| Formula | Functional | Remark | Result |
|---|---|---|---|
| La0.52Si0.39Sc0.09O1.695 glass | ML-r2SCAN | a learned potential made the glass | estimated band gap including tail states 4.45 eV |
| a-SiO2/a-HfO2 (oxide layer: 75% Zr + 25% Ga) | ML-r2SCAN | a learned potential made the glass; this method failed a lab check; the HfO2 is largely crystalline | ΔVth -0.048 V |